A fitted model's guesses for materials that may not exist (not simulated directly).

O-site Th in TlBO<sub>3</sub> (C2/c) (under the most favorable growth conditions for the defect) was studied in ML-r²SCAN+rVV10 with HSE06 band edges (remark: further charges may be stable), where its formation energy (charge 0, Fermi level at VBM) equals 6.22 eV.
Within ML-r²SCAN with HSE06 band edges, Cl on O's site in La2Ti2SiO9 (C2/m) (in the growth that favours it most) (remark: further charges may be stable) is found to have a formation energy (charge 0, Fermi level at VBM) of 1.64 eV.
Within ML-r²SCAN+rVV10 with HSE06 band edges, a Se vacancy defect in WMoSe<sub>2</sub>O<sub>2</sub> (P-6m2) (under the most favorable growth conditions for the defect) (remark: further charges may be stable) is found to have a formation energy (charge 0, Fermi level at VBM) of 1.90 eV.
Within ML-r²SCAN with HSE06 band edges, Sc-site Zr in scandium orthovanadate (I4<sub>1</sub>/amd) (under the most favorable growth conditions for the defect) (remark: further charges may be stable) is found to have a formation energy (charge 0, Fermi level at VBM) of 0.71 eV.